Surrogate-model predictions for materials that may not exist (not simulated directly):

## Ti₃WN₆ in No. 147
ML-r²SCAN results
estimated band gap: 0.60 eV

## TeIrO₄ in No. 13
ML-r²SCAN results
estimated band gap: 0.00 eV